Rough figures, taken from calculations and perturbed at random.

According to approximate HSE06, the segregation energy (from the interior of Al0.25Ga0.75As) for interstitial H at the Al$_{0.25}$Ga$_{0.75}$As/GaAs(001) interface (1.56×10¹⁴ per cm²) equals about 0.01 eV.
Note that the approximate r2SCAN (VASP, relaxed) segregation energy from the bulk for S_Si in the film at the a-Ti$_{0.50}$Si$_{0.50}$/Si interface (sample 6, site 5, neighbors: 6 Ti, 2 Si) is about -2.5 eV.
Evaluating the migration barrier (in all three dimensions) for the silicon–vacancy pair moving on the gallium sublattice in GaSb (q=-2) with approximate HSE06 gives about 2.66 eV.
The entry for In$_{0.4375}$Al$_{0.4375}$Ga$_{0.125}$As/AlPSb (50% Sb) grown on InP(001) records the approximate HSE06 + spin-orbit coupling electron barrier from the first layer into the second as about 0.3 eV.
The energy relative to the main interface site (in place of Ge, in the interior of Ge) that approximate r2SCAN assigns to an interfacial Te_Ge or Te_Si defect in the Ge/Si(110) heterostructure (1.59×10¹⁴ per cm²) is -0.02 eV.
Property: binding energy (positive if they attract) (Fermi level at the conduction band's bottom); system: a beryllium–hydrogen defect pair ($\mathrm{Be_{B}}$–$\mathrm{H_{i}}$) in c-BN; approximate HSE06 value: -0.21 eV.
Going by approximate r2SCAN+rVV10 with HSE06 band edges, the valence offset (film less substrate) for Pmn21 Cu3PSe4(110) on Pmc21 AlGaN2(010) [wurtzite (10-10)] should be 2.0 eV.
Approximate r2SCAN+rVV10 with HSE06 band edges puts the electron barrier for GaS monolayer contacted by TiSe$_2$ (remark: this method failed a lab check: a barrier's change between two contacts, against spectra) at about 2.02 eV.
The entry for Ge/SiGe (53.125% Ge) grown on Ge(001) records the approximate HSE06 + spin-orbit coupling electron barrier from the first layer into the second as -0.38 eV.
Evaluating the hole barrier for the crystalline Mo$_3$TaN$_4$–HfSiO$_4$ interface (remark: a learned potential made the glass; doubtful) with approximate r2SCAN with HSE06 band edges gives about 5.01 eV.
In the case of substitutional N on the Si site at the GaP/Si(001) interface (1.69×10¹⁴ per cm²) (remark: another sort of site lies lower), the segregation energy (from the interior of Si) from approximate r2SCAN is about -0.5 eV.
With exchange and correlation described by approximate HSE06, the binding energy (positive if they attract) (between neutral defects) for a niobium–scandium defect pair ($\mathrm{Nb_{Hf}}$–$\mathrm{Sc_{Hf}}$) in monoclinic HfO$_2$ is 3.42 eV.
The approximate r2SCAN (Ansatz, relaxing) value of the segregation energy per defect for a Σ17(223) grain boundary in Cu with Si in hole 1 and Si in hole 2 and its roomy atom taken out is -0.5 eV.
If you need the binding energy (positive if they attract) (Fermi level at the valence band's top) for Cd on Ga's site next to In on Ga's site in wurtzite GaN (P63mc), approximate HSE06 gives 0.1 eV.
The approximate HSE06 conduction band offset (Si0.5Ge0.5 less Ge) for the Si$_{0.5}$Ge$_{0.5}$-on-Ge(001) heterojunction (remark: the alloy is an ordered stand-in) is about -0.26 eV.
